formula & theory & remark & result \\
\hline
β-Al$_{0.75}$Ga$_{1.25}$O$_{3}$/β-Al$_{0.75}$In$_{0.25}$GaO$_{3}$ heterojunction on a (−201) β-Al$_{1.25}$Ga$_{0.75}$O$_{3}$ substrate & an ML model of a dielectric-dependent hybrid + SOC & this method failed a lab check & conduction band offset (β-Al$_{0.75}$In$_{0.25}$GaO$_{3}$ relative to β-Al$_{0.75}$Ga$_{1.25}$O$_{3}$) -0.15 eV \\
KTa$_{0.5}$Sb$_{0.5}$O$_{3}$/SrZrO$_{3}$ heterojunction on a (001) La$_{0.5}$Y$_{0.5}$ScO$_{3}$ substrate & an ML model of a dielectric-dependent hybrid + SOC & this method failed a lab check & conduction band offset (SrZrO$_{3}$ relative to KTa$_{0.5}$Sb$_{0.5}$O$_{3}$) 1.11 eV \\
β-Al0.75Ga1.25O3/β-Al1.5In0.5O3 on β-Al0.75In0.5Ga0.75O3(001) & an ML model of a dielectric-dependent hybrid + SOC & this method failed a lab check & conduction band offset (β-Al$_{1.5}$In$_{0.5}$O$_{3}$ relative to β-Al$_{0.75}$Ga$_{1.25}$O$_{3}$) 0.26 eV \\
PbZrO$_{3}$/Sr$_{0.5}$Pb$_{0.5}$Hf$_{0.75}$Ge$_{0.25}$O$_{3}$ heterojunction on a (001) KTaO$_{3}$ substrate & an ML model of a dielectric-dependent hybrid + SOC & this method failed a lab check & conduction band offset (Sr$_{0.5}$Pb$_{0.5}$Hf$_{0.75}$Ge$_{0.25}$O$_{3}$ relative to PbZrO$_{3}$) 0.98 eV \\
SrHfO3/Sr0.5Pb0.5HfO3 on La0.5Y0.5Ga0.25Sc0.75O3(001) & an ML model of a dielectric-dependent hybrid + SOC & this method failed a lab check & conduction band offset (Sr$_{0.5}$Pb$_{0.5}$HfO$_{3}$ relative to SrHfO$_{3}$) -1.08 eV \\
SrHf0.5Sn0.5O3/SrZr0.5Sn0.5O3 on SrTiO3(001) & an ML model of a dielectric-dependent hybrid + SOC & this method failed a lab check & conduction band offset (SrZr$_{0.5}$Sn$_{0.5}$O$_{3}$ relative to SrHf$_{0.5}$Sn$_{0.5}$O$_{3}$) -0.02 eV \\
β-In$_{0.25}$Ga$_{1.75}$O$_{3}$/β-Al$_{1.25}$In$_{0.5}$Ga$_{0.25}$O$_{3}$ heterojunction on a (001) β-AlGaO$_{3}$ substrate & an ML model of a dielectric-dependent hybrid + SOC & this method failed a lab check & conduction band offset (β-Al$_{1.25}$In$_{0.5}$Ga$_{0.25}$O$_{3}$ relative to β-In$_{0.25}$Ga$_{1.75}$O$_{3}$) 0.59 eV \\
KTaO$_{3}$/BaHf$_{0.25}$Ti$_{0.75}$O$_{3}$ heterojunction on a (001) LaScO$_{3}$ substrate & an ML model of a dielectric-dependent hybrid + SOC & this method failed a lab check & conduction band offset (BaHf$_{0.25}$Ti$_{0.75}$O$_{3}$ relative to KTaO$_{3}$) -0.18 eV \\
SrHf$_{0.5}$Ti$_{0.5}$O$_{3}$/AgNb$_{0.75}$Sb$_{0.25}$O$_{3}$ heterojunction on a (001) SrHf$_{0.25}$Ge$_{0.75}$O$_{3}$ substrate & an ML model of a dielectric-dependent hybrid + SOC & this method failed a lab check & conduction band offset (AgNb$_{0.75}$Sb$_{0.25}$O$_{3}$ relative to SrHf$_{0.5}$Ti$_{0.5}$O$_{3}$) -1.49 eV \\
PbTiO$_{3}$/SrSn$_{0.5}$Ti$_{0.5}$O$_{3}$ heterojunction on a (001) SrTiO$_{3}$ substrate & an ML model of a dielectric-dependent hybrid + SOC & this method failed a lab check & conduction band offset (SrSn$_{0.5}$Ti$_{0.5}$O$_{3}$ relative to PbTiO$_{3}$) 1.42 eV \\
SrTi$_{0.75}$Ge$_{0.25}$O$_{3}$/SrZr$_{0.25}$Ti$_{0.75}$O$_{3}$ heterojunction on a (001) LaAl$_{0.5}$Ga$_{0.5}$O$_{3}$ substrate & an ML model of a dielectric-dependent hybrid + SOC & this method failed a lab check & conduction band offset (SrZr$_{0.25}$Ti$_{0.75}$O$_{3}$ relative to SrTi$_{0.75}$Ge$_{0.25}$O$_{3}$) -0.09 eV \\
Ba$_{0.5}$Pb$_{0.5}$Zr$_{0.25}$Ti$_{0.75}$O$_{3}$/K$_{0.5}$Na$_{0.5}$Nb$_{0.5}$Sb$_{0.5}$O$_{3}$ heterojunction on a (001) SrTiO$_{3}$ substrate & an ML model of a dielectric-dependent hybrid + SOC & this method failed a lab check & conduction band offset (K$_{0.5}$Na$_{0.5}$Nb$_{0.5}$Sb$_{0.5}$O$_{3}$ relative to Ba$_{0.5}$Pb$_{0.5}$Zr$_{0.25}$Ti$_{0.75}$O$_{3}$) 0.97 eV \\
PbTi$_{0.25}$Ge$_{0.75}$O$_{3}$/YAlO$_{3}$ heterojunction on a (001) YGaO$_{3}$ substrate & an ML model of a dielectric-dependent hybrid + SOC & this method failed a lab check & conduction band offset (YAlO$_{3}$ relative to PbTi$_{0.25}$Ge$_{0.75}$O$_{3}$) 3.30 eV \\
NaTaO$_{3}$/BaHf$_{0.5}$Sn$_{0.5}$O$_{3}$ heterojunction on a (001) SrZrO$_{3}$ substrate & an ML model of a dielectric-dependent hybrid + SOC & this method failed a lab check & conduction band offset (BaHf$_{0.5}$Sn$_{0.5}$O$_{3}$ relative to NaTaO$_{3}$) 2.42 eV \\
β-Ga$_{2}$O$_{3}$/β-Al$_{1.5}$Ga$_{0.5}$O$_{3}$ heterojunction on a (−201) β-Al$_{1.25}$In$_{0.5}$Ga$_{0.25}$O$_{3}$ substrate & an ML model of a dielectric-dependent hybrid + SOC & this method failed a lab check & conduction band offset (β-Al$_{1.5}$Ga$_{0.5}$O$_{3}$ relative to β-Ga$_{2}$O$_{3}$) 1.19 eV \\
β-Al$_{1.5}$Ga$_{0.5}$O$_{3}$/β-Ga$_{2}$O$_{3}$ heterojunction on a (−201) β-Ga$_{2}$O$_{3}$ substrate & an ML model of a dielectric-dependent hybrid + SOC & this method failed a lab check & conduction band offset (β-Ga$_{2}$O$_{3}$ relative to β-Al$_{1.5}$Ga$_{0.5}$O$_{3}$) -1.22 eV \\
CaTiO$_{3}$/YLuO$_{3}$ heterojunction on a (001) LaGaO$_{3}$ substrate & an ML model of a dielectric-dependent hybrid + SOC & this method failed a lab check & conduction band offset (YLuO$_{3}$ relative to CaTiO$_{3}$) 3.10 eV \\
β-Al1.25In0.5Ga0.25O3/β-Ga2O3 on β-Al1.25Ga0.75O3(−201) & an ML model of a dielectric-dependent hybrid + SOC & this method failed a lab check & conduction band offset (β-Ga$_{2}$O$_{3}$ relative to β-Al$_{1.25}$In$_{0.5}$Ga$_{0.25}$O$_{3}$) -0.52 eV \\
β-Al$_{1.25}$Ga$_{0.75}$O$_{3}$/β-Al$_{0.5}$In$_{0.25}$Ga$_{1.25}$O$_{3}$ heterojunction on a (010) β-Al$_{0.25}$Ga$_{1.75}$O$_{3}$ substrate & an ML model of a dielectric-dependent hybrid + SOC & this method failed a lab check & conduction band offset (β-Al$_{0.5}$In$_{0.25}$Ga$_{1.25}$O$_{3}$ relative to β-Al$_{1.25}$Ga$_{0.75}$O$_{3}$) -1.10 eV \\
β-AlIn$_{0.25}$Ga$_{0.75}$O$_{3}$/β-AlGaO$_{3}$ heterojunction on a (−201) β-Al$_{1.25}$In$_{0.25}$Ga$_{0.5}$O$_{3}$ substrate & an ML model of a dielectric-dependent hybrid + SOC & this method failed a lab check & conduction band offset (β-AlGaO$_{3}$ relative to β-AlIn$_{0.25}$Ga$_{0.75}$O$_{3}$) 0.22 eV \\
β-Al$_{0.25}$In$_{0.25}$Ga$_{1.5}$O$_{3}$/β-Al$_{1.5}$In$_{0.25}$Ga$_{0.25}$O$_{3}$ heterojunction on a (001) β-AlGaO$_{3}$ substrate & an ML model of a dielectric-dependent hybrid + SOC & this method failed a lab check & conduction band offset (β-Al$_{1.5}$In$_{0.25}$Ga$_{0.25}$O$_{3}$ relative to β-Al$_{0.25}$In$_{0.25}$Ga$_{1.5}$O$_{3}$) 0.92 eV \\
AgNbO$_{3}$/KNbO$_{3}$ heterojunction on a (001) KTa$_{0.25}$Nb$_{0.75}$O$_{3}$ substrate & an ML model of a dielectric-dependent hybrid + SOC & this method failed a lab check & conduction band offset (KNbO$_{3}$ relative to AgNbO$_{3}$) 0.00 eV \\
β-Al$_{1.25}$In$_{0.25}$Ga$_{0.5}$O$_{3}$/β-Al$_{1.5}$Ga$_{0.5}$O$_{3}$ heterojunction on a (−201) β-Ga$_{2}$O$_{3}$ substrate & an ML model of a dielectric-dependent hybrid + SOC & this method failed a lab check & conduction band offset (β-Al$_{1.5}$Ga$_{0.5}$O$_{3}$ relative to β-Al$_{1.25}$In$_{0.25}$Ga$_{0.5}$O$_{3}$) 0.41 eV \\
NaTaO$_{3}$/NaSbO$_{3}$ heterojunction on a (001) CaSnO$_{3}$ substrate & an ML model of a dielectric-dependent hybrid + SOC & this method failed a lab check & conduction band offset (NaSbO$_{3}$ relative to NaTaO$_{3}$) -1.48 eV \\
β-Al$_{0.25}$In$_{0.25}$Ga$_{1.5}$O$_{3}$/β-Al$_{1.25}$In$_{0.5}$Ga$_{0.25}$O$_{3}$ heterojunction on a (−201) β-AlGaO$_{3}$ substrate & an ML model of a dielectric-dependent hybrid + SOC & this method failed a lab check & conduction band offset (β-Al$_{1.25}$In$_{0.5}$Ga$_{0.25}$O$_{3}$ relative to β-Al$_{0.25}$In$_{0.25}$Ga$_{1.5}$O$_{3}$) 0.48 eV \\
β-In$_{0.5}$Ga$_{1.5}$O$_{3}$/β-Al$_{1.25}$Ga$_{0.75}$O$_{3}$ heterojunction on a (−201) β-Ga$_{2}$O$_{3}$ substrate & an ML model of a dielectric-dependent hybrid + SOC & this method failed a lab check & conduction band offset (β-Al$_{1.25}$Ga$_{0.75}$O$_{3}$ relative to β-In$_{0.5}$Ga$_{1.5}$O$_{3}$) 1.21 eV \\
β-Al$_{0.75}$In$_{0.25}$GaO$_{3}$/β-Al$_{0.25}$In$_{0.5}$Ga$_{1.25}$O$_{3}$ heterojunction on a (−201) β-Al$_{0.25}$Ga$_{1.75}$O$_{3}$ substrate & an ML model of a dielectric-dependent hybrid + SOC & this method failed a lab check & conduction band offset (β-Al$_{0.25}$In$_{0.5}$Ga$_{1.25}$O$_{3}$ relative to β-Al$_{0.75}$In$_{0.25}$GaO$_{3}$) -0.58 eV \\
LaAl$_{0.5}$Lu$_{0.5}$O$_{3}$/Sr$_{0.5}$Pb$_{0.5}$SnO$_{3}$ heterojunction on a (001) NdScO$_{3}$ substrate & an ML model of a dielectric-dependent hybrid + SOC & this method failed a lab check & conduction band offset (Sr$_{0.5}$Pb$_{0.5}$SnO$_{3}$ relative to LaAl$_{0.5}$Lu$_{0.5}$O$_{3}$) -3.01 eV \\
YInO$_{3}$/Y$_{0.5}$Bi$_{0.5}$Ga$_{0.75}$Lu$_{0.25}$O$_{3}$ heterojunction on a (001) CaZrO$_{3}$ substrate & an ML model of a dielectric-dependent hybrid + SOC & this method failed a lab check & conduction band offset (Y$_{0.5}$Bi$_{0.5}$Ga$_{0.75}$Lu$_{0.25}$O$_{3}$ relative to YInO$_{3}$) 0.01 eV \\
β-Al$_{1.25}$Ga$_{0.75}$O$_{3}$/β-Al$_{0.75}$In$_{0.25}$ScO$_{3}$ heterojunction on a (001) β-Ga$_{2}$O$_{3}$ substrate & an ML model of a dielectric-dependent hybrid + SOC & this method failed a lab check & conduction band offset (β-Al$_{0.75}$In$_{0.25}$ScO$_{3}$ relative to β-Al$_{1.25}$Ga$_{0.75}$O$_{3}$) 0.27 eV \\
KTa$_{0.5}$Nb$_{0.5}$O$_{3}$/NaPO$_{3}$ heterojunction on a (001) Ca$_{0.5}$Pb$_{0.5}$ZrO$_{3}$ substrate & an ML model of a dielectric-dependent hybrid + SOC & this method failed a lab check & conduction band offset (NaPO$_{3}$ relative to KTa$_{0.5}$Nb$_{0.5}$O$_{3}$) 0.80 eV \\
Sr$_{0.5}$Pb$_{0.5}$TiO$_{3}$/BaTiO$_{3}$ heterojunction on a (001) SrTiO$_{3}$ substrate & an ML model of a dielectric-dependent hybrid + SOC & this method failed a lab check & conduction band offset (BaTiO$_{3}$ relative to Sr$_{0.5}$Pb$_{0.5}$TiO$_{3}$) -0.17 eV \\